Machine-learning estimates, not calculations

We ran surrogate r2SCAN+rVV10 on Pm-3m TbMg(111) on Fd-3m YRh2(111) and found that its ideal work of separation (W_sep) is 3.53 J/m².
When Pm-3m NbIr3(100) on Pm-3n Mo3Ga(100) is calculated with surrogate r2SCAN+rVV10, the ideal work of separation (W_sep) is 5.03 J/m².
When Pm-3m YAg(100) on P63mc AlN(10-10) is calculated with surrogate r2SCAN+rVV10 (remark: this method failed a lab check: work of separation), the ideal work of separation (W_sep) is 2.24 J/m².
We ran surrogate r2SCAN+rVV10 on the β-W(111)/tetragonal TiGa₃(101) interface and found that its ideal work of separation (W_sep) is 4.74 J/m².
When the hexagonal niobium nitride (101̄0)/cubic ScPdSb(100) interface is calculated with surrogate r2SCAN+rVV10 (remark: this method failed a lab check: work of separation), the ideal work of separation (W_sep) is 1.52 J/m².
We ran surrogate r2SCAN+rVV10 on Fd-3m LuRh2(111) on Fm-3m Ca(111) and found that its ideal work of separation (W_sep) is 2.83 J/m².
We ran surrogate r2SCAN+rVV10 on P63/mmc Ti2GaN(0001) on P42/n Zr3Si(100) and found that its ideal work of separation (W_sep) is 3.6 J/m².
We ran surrogate r2SCAN+rVV10 on the chalcopyrite silver aluminum telluride (101)/monoclinic CuNbO₃(110) interface and found that its ideal work of separation (W_sep) is 0.95 J/m².
We ran surrogate r2SCAN+rVV10 on the antiperovskite Ti₃AlN(110)/rhombohedral LiRhO₂(101̄4) interface (remark: this method failed a lab check: work of separation) and found that its ideal work of separation (W_sep) is 4.7 J/m².
When gold(111) on top of rutile-type zinc fluoride (100) is calculated with surrogate r2SCAN+rVV10 (remark: this method has passed no lab check, and failed one on pairs that react), the separation work is 0.39 J/m².
When P6/mmm YSi2(11-20) on Cmcm ZrTe5(010) is calculated with surrogate r2SCAN+rVV10, the ideal work of separation (W_sep) is 0.45 J/m².
We ran surrogate r2SCAN+rVV10 on the monoclinic neodymium disulfide (010)/cubic strontium oxide (100) interface and found that its ideal work of separation (W_sep) is 0.73 J/m².
When Fd-3m HfMo2(111) on F-43m BeSe(110) is calculated with surrogate r2SCAN+rVV10 (remark: this method failed a lab check: work of separation), the ideal work of separation (W_sep) is 1.96 J/m².
When the fcc actinium(100)/orthorhombic lanthanum chromite (100) interface is calculated with surrogate r2SCAN+rVV10 (remark: this method failed a lab check: work of separation), the ideal work of separation (W_sep) is 1.89 J/m².
When the orthorhombic nickel germanide (001)/tetragonal Nb₅Te₄(100) interface is calculated with surrogate r2SCAN+rVV10, the ideal work of separation (W_sep) is 0.65 J/m².
We ran surrogate r2SCAN+rVV10 on Fm-3m HgPo(110) on P4/nmm LaCuOSe(100) (remark: this method failed a lab check: work of separation) and found that its ideal work of separation (W_sep) is 0.86 J/m².
When silver(111) on top of N-terminated tantalum nitride (112̄1) (ε-TaN type) is calculated with surrogate r2SCAN+rVV10 (remark: this method has passed no lab check, and failed one on pairs that react), the separation work is 1.64 J/m².
When the cubic tantalum carbide (100)/cubic SrPd₂(100) interface is calculated with surrogate r2SCAN+rVV10, the ideal work of separation (W_sep) is 2 J/m².
When the hexagonal boron nitride (0001)/orthorhombic indium vanadate (010) interface is calculated with surrogate r2SCAN+rVV10, the ideal work of separation (W_sep) is 0.34 J/m².
We ran surrogate r2SCAN+rVV10 on I4/mcm Ni2B(101) on P63/mmc Co(0001) and found that its ideal work of separation (W_sep) is 4.22 J/m².
We ran surrogate r2SCAN+rVV10 on the tetragonal tin dioxide (101)/cubic copper(I) chloride (110) interface and found that its ideal work of separation (W_sep) is 0.93 J/m².
When the cubic zinc selenide (110)/orthorhombic bismuth indate (100) interface is calculated with surrogate r2SCAN+rVV10, the ideal work of separation (W_sep) is 1 J/m².
When the monoclinic tantalum ditelluride (201̄)/cubic yttrium dihydride (111) interface is calculated with surrogate r2SCAN+rVV10, the ideal work of separation (W_sep) is 1.35 J/m².
When the orthorhombic antimony trisulfide (100)/cubic cadmium fluoride (110) interface is calculated with surrogate r2SCAN+rVV10, the ideal work of separation (W_sep) is 0.47 J/m².
When the tetragonal PrSF(001)/perovskite calcium stannate (010) interface is calculated with surrogate r2SCAN+rVV10, the ideal work of separation (W_sep) is 1.43 J/m².
We ran surrogate r2SCAN+rVV10 on the rhombohedral bismuth(011̄2)/cubic ceria(111) interface (remark: this method failed a lab check: work of separation) and found that its ideal work of separation (W_sep) is 0.57 J/m².
When the hexagonal molybdenum monocarbide (112̄0)/bcc lithium(100) interface is calculated with surrogate r2SCAN+rVV10, the ideal work of separation (W_sep) is 2.48 J/m².
When the orthorhombic scandium monosilicide (111)/monoclinic CuAl(112̄) interface is calculated with surrogate r2SCAN+rVV10, the ideal work of separation (W_sep) is 2.46 J/m².
We ran surrogate r2SCAN+rVV10 on P42/n Nb3Si(100) on Fm-3m LuS(100) and found that its ideal work of separation (W_sep) is 2.43 J/m².
We ran surrogate r2SCAN+rVV10 on P63mc MoN(11-20) on R-3 La4Ti3O12(0001) (remark: this method failed a lab check: work of separation) and found that its ideal work of separation (W_sep) is 2.37 J/m².
We ran surrogate r2SCAN+rVV10 on AgMg(110) on Mg-ended KMgF3(001) (cubic perovskite structure) (remark: this method failed a lab check: a work of adhesion's change between two substrates) and found that its separation work is 0.59 J/m².
When the hexagonal Ta₄AlC₃(0001)/α-BaCu₂S₂(100) interface is calculated with surrogate r2SCAN+rVV10 (remark: this method failed a lab check: work of separation), the ideal work of separation (W_sep) is 3.16 J/m².